Machine-learning estimates, not calculations

Q: What does surrogate r2SCAN+rVV10 give for rock-salt sodium iodide (100) grown on h-YInO$_{3}$ (10$\bar{1}$0)?
A: The ideal work of separation is 0.9 J m-2.

Q: What does surrogate r2SCAN+rVV10 give for CaCu5-type YCo$_{5}$ (10$\bar{1}$0) grown on monoclinic aluminum niobate (110) (remark: this method failed a lab check: work of separation)?
A: The ideal work of separation is 2 J m-2.

Task: estimate the surrogate r2SCAN+rVV10 result for P63/mmc Pm(0001) on P42/mnm Ti2N(111).
Answer: ideal work of separation 2.8 J m-2

Q: What does surrogate r2SCAN+rVV10 give for zirconium (0001) deposited on orthorhombic perovskite-type calcium zirconate (001) (remark: this method failed a lab check: a work of adhesion's change between two substrates)?
A: The ideal work of separation is 2.2 J m-2.

Q: What does surrogate r2SCAN+rVV10 give for tetragonal tungsten disilicide (001) grown on orthorhombic SrSn (001)?
A: The ideal work of separation is 1.6 J m-2.

Q: What does surrogate r2SCAN+rVV10 give for Pnma LaYO3(001) on Pnma LaLuO3(001)?
A: The ideal work of separation is 2.8 J m-2.

Task: estimate the surrogate r2SCAN+rVV10 result for P4/mmm FePd(101) on P4/mmm CuAu(110).
Answer: ideal work of separation 3 J m-2

Q: What does surrogate r2SCAN+rVV10 give for hexagonal Nb$_{4}$AlC$_{3}$ (0001) grown on cubic rubidium germanium iodide (110) (remark: this method failed a lab check: work of separation)?
A: The ideal work of separation is 1.9 J m-2.

Task: estimate the surrogate r2SCAN+rVV10 result for orthorhombic platinum silicide (011) grown on tetragonal tantalum dioxide (110).
Answer: ideal work of separation 1.6 J m-2

Q: What does surrogate r2SCAN+rVV10 give for Im-3m Mo(100) on P6322 Ni3N(11-21)?
A: The ideal work of separation is 4.6 J m-2.

Task: estimate the surrogate r2SCAN+rVV10 result for orthorhombic LaRh (111) grown on cubic LaMg (100).
Answer: ideal work of separation 2 J m-2

Q: What does surrogate r2SCAN+rVV10 give for tantalum nitride (11$\bar{2}$0) (P$\bar{6}$m2) grown on rhombohedral nickel subsulfide (01$\bar{1}$2)?
A: The ideal work of separation is 3.6 J m-2.